Surrogate-model predictions

{"formula": "4H-SiC", "case": "Ag_Si-F_C complex", "xc": "estimated HSE06", "remark": "shallow levels aren't counted", "ε(-1/-2) above the valence band maximum [eV]": 2.36}
{"formula": "BAs", "sg": "F-43m", "case": "substitutional Be on the B sublattice diffusing with a B vacancy in charge state 0, zinc-blende", "xc": "surrogate r2SCAN", "migration barrier [eV]": 3.54}
{"formula": "monoclinic ZrO2", "case": "Al_Zr substitutional defect as a nearest neighbour of the Cd-on-Zr substitution", "xc": "ML-HSE06", "charge-neutral pair binding energy [eV]": 1.22}
{"formula": "α-GaN", "case": "vacancy left by a missing Ga atom paired with Cl on the N sublattice at nearest-neighbour distance", "xc": "ML-predicted HSE06", "association energy for Cl_N(+2) + v_Ga(0) → Cl_N–v_Ga(+2) [eV]": 2.26}
{"formula": "beta-Si3N4", "case": "Na interstitial as a nearest neighbour of Mg substituting for Si", "xc": "estimated HSE06", "fixed-charge binding energy for Mg_Si(0) + Na_i(+1) → Mg_Si–Na_i(+1) [eV]": 0.56}
{"formula": "WSe2", "sg": "P63/mmc", "case": "mobile interstitial Sr, q = +2, bulk 2H", "xc": "ML-predicted r2SCAN", "energy barrier for diffusion (excluding formation) [eV]": 1.64}
{"formula": "rutile TiO2", "sg": "P42/mnm", "case": "complex of C occupying one Ti site and substitutional Ga on the Ti site at nearest-neighbour separation", "xc": "ML-estimated HSE06", "remark": "shallow levels aren't counted", "position of the +1/0 level above the VBM [eV]": 0.5}
{"formula": "sphalerite-type CdTe", "case": "Fe_i interstitial paired with a H_i interstitial", "xc": "ML-estimated HSE06", "charge-neutral pair binding energy [eV]": 0.53}
{"formula": "silicon", "case": "Zr on interstitial sites in charge state +4", "xc": "surrogate r2SCAN", "energy barrier for diffusion (excluding formation) [eV]": 1.65}
{"formula": "InGaZnO4", "sg": "P2/m", "case": "one Ti atom in place of a host In atom with the Mg-on-Zn substitution as its nearest neighbour, an ordered alloy", "xc": "ML-predicted HSE06", "fixed-charge binding energy (q = +1) [eV]": 0.04}
{"formula": "NiSi2", "case": "Zn on Si moving with a neighbouring V_Si, fluorite-type", "xc": "estimated r2SCAN", "activation energy for migration [eV]": 1.83}
{"formula": "cubic Y2O3", "sg": "Ia-3", "case": "Mg_Y-Zr_Y pair", "xc": "ML-predicted HSE06", "fixed-charge binding energy for Mg_Y(-1) + Zr_Y(-1) → Mg_Y–Zr_Y(-2) [eV]": -0.08}
{"formula": "2H-MoS2", "sg": "P63/mmc", "case": "first-neighbour pair formed by W occupying one Mo site and Nb substituting for Mo", "xc": "estimated HSE06", "neutral complex dissociation energy [eV]": -0.13}
{"formula": "diamond", "case": "interstitial F next to interstitial N", "xc": "estimated HSE06", "remark": "shallow levels aren't counted", "-1/-2 thermodynamic level (from VBM) [eV]": 4.3}
{"formula": "SnO2", "sg": "P42/mnm", "case": "migration of interstitial Br, rutile, charge +3", "xc": "ML-estimated r2SCAN", "kinetic barrier to long-range diffusion [eV]": 1.18}
{"formula": "Si2N2O", "sg": "Cmc21", "case": "complex of Te on the O site and a V_O vacancy", "xc": "estimated HSE06", "binding energy (positive if they attract) (Te_O(-1) + v_O(-1) → Te_O–v_O(-2)) [eV]": 1.4}
{"formula": "α-quartz SiO2", "case": "complex of substitutional Sr on the Si sublattice and a Zr_Si substitution", "xc": "estimated HSE06", "remark": "shallow levels aren't counted", "E(0/-1) − E_VBM [eV]": 2.94}
{"formula": "HfZrO4", "sg": "Pc", "case": "one Si atom in place of a host Hf atom paired with the Ca-on-Zr substitution at nearest-neighbour distance, an ordered alloy", "xc": "ML-estimated HSE06", "remark": "shallow levels aren't counted", "location of ε(-2/-4) above the valence band edge [eV]": 5.35}
{"formula": "monoclinic HfO2", "case": "N-on-O substitution with Sc on the Hf sublattice as its nearest neighbour", "xc": "ML-predicted HSE06", "remark": "shallow levels aren't counted", "+5/+4 level relative to the VBM [eV]": 0.36}
{"formula": "zinc-blende InP", "case": "Sn substituting for In next to substitutional Ta on the In sublattice", "xc": "estimated HSE06", "fixed-charge binding energy for Sn_In(+1) + Ta_In(+1) → Sn_In–Ta_In(+2) [eV]": -0.27}
{"formula": "hafnon, HfSiO4", "case": "complex of aluminum replacing a silicon atom and manganese at a hafnium site", "xc": "ML-predicted HSE06", "binding energy, neutral complex from neutral partners [eV]": 1.23}
{"formula": "zinc-blende ZnS", "sg": "F-43m", "case": "Si_S-Mn_i pair", "xc": "estimated HSE06", "remark": "shallow levels aren't counted", "transition level above valence band (+3/+2) [eV]": 0.02}
{"formula": "wurtzite ZnO", "case": "one Cd atom in place of a host Zn atom paired with B occupying one Zn site at nearest-neighbour distance", "xc": "ML-predicted HSE06", "binding energy evaluated at mid-gap [eV]": 0.22}
{"formula": "CuAu-I ordered InGaAs2", "sg": "P-4m2", "case": "Mg on the In sublattice adjacent to the O-on-As substitution, an ordered alloy", "xc": "estimated HSE06", "pair binding energy at total charge 0 [eV]": 0.85}